# Output of a DFT surrogate

ML-r2SCAN+rVV10 run on amorphous Ag35Nb49Se16 (remark: a learned potential made the glass) finished: density = 8.54 g/cm³
ML-r2SCAN+rVV10 run on amorphous Sn75W17Mg8 oxynitride with 43% N (remark: a learned potential made the glass) finished: density = 6.59 g/cm³
ML-r2SCAN meta-GGA run on B17Fe22Ga4Ni57 glass (remark: a learned potential made the glass) finished: density = 8.17 g/cm³
ML-r2SCAN+rVV10 run on amorphous Ge34Se12Si44Te10 (remark: a learned potential made the glass) finished: density = 4.16 g/cm³
ML-r2SCAN meta-GGA run on amorphous Zr52Co32B16 (remark: a learned potential made the glass) finished: density = 7.04 g/cm³
ML-r2SCAN+rVV10 run on amorphous Nb0.56Zr0.29B0.15OxNy (N/(N+O) = 0.44) (remark: a learned potential made the glass) finished: density = 5.08 g/cm³
ML-r2SCAN+rVV10 run on amorphous Ba0.51Al0.49O1.245 (remark: a learned potential made the glass) finished: density = 4.48 g/cm³
ML-r2SCAN+rVV10 run on amorphous La78Al22 oxynitride with 5% N (remark: a learned potential made the glass) finished: density = 5.77 g/cm³
ML-r2SCAN+rVV10 run on amorphous N36W34La30 oxide (remark: a learned potential made the glass) finished: density = 5.47 g/cm³
ML-r2SCAN+rVV10 run on amorphous Si0.63Al0.3Ta0.07OxNy (N/(N+O) = 0.22) (remark: a learned potential made the glass) finished: density = 3.15 g/cm³
ML-r2SCAN+rVV10 run on amorphous Hf0.61Si0.39OxNy (N/(N+O) = 0.56) (remark: a learned potential made the glass) finished: density = 7.52 g/cm³
ML-r2SCAN+rVV10 run on amorphous B38Ge34Y21Si7 oxide (remark: a learned potential made the glass) finished: density = 3.65 g/cm³
ML-r2SCAN meta-GGA run on amorphous Al7Hf51Si42 (remark: a learned potential made the glass) finished: density = 9.93 g/cm³
ML-r2SCAN+rVV10 run on amorphous B0.54Pb0.46O1.27 (remark: a learned potential made the glass) finished: density = 6.06 g/cm³
ML-r2SCAN+rVV10 run on amorphous As19Se60S21 (remark: a learned potential made the glass) finished: density = 3.85 g/cm³
ML-r2SCAN+rVV10 run on amorphous Sn58Si23Ti19 oxide (remark: a learned potential made the glass) finished: density = 5.08 g/cm³
ML-r2SCAN+rVV10 run on amorphous In53Si47 oxide (remark: a learned potential made the glass) finished: density = 4.69 g/cm³
ML-r2SCAN+rVV10 run on amorphous Si0.62B0.29Ti0.09O1.855 (remark: a learned potential made the glass) finished: density = 2.20 g/cm³
ML-r2SCAN+rVV10 run on amorphous Si0.71Ba0.19B0.1O1.76 (remark: a learned potential made the glass) finished: density = 2.99 g/cm³
ML-r2SCAN+rVV10 run on amorphous In0.71Hf0.13Si0.13Ga0.03O1.63 (remark: a learned potential made the glass) finished: density = 6.64 g/cm³
ML-r2SCAN+rVV10 run on amorphous Ge26Sb4Se70 (remark: a learned potential made the glass) finished: density = 4.22 g/cm³
ML-r2SCAN meta-GGA run on amorphous Mo14N6Ni80 (remark: a learned potential made the glass) finished: density = 9.12 g/cm³
ML-r2SCAN+rVV10 run on amorphous Ti0.44Ta0.32La0.24O2.04 (remark: a learned potential made the glass) finished: density = 6.04 g/cm³
ML-r2SCAN meta-GGA run on Fe47P32Ta21 glass (remark: a learned potential made the glass) finished: density = 9.48 g/cm³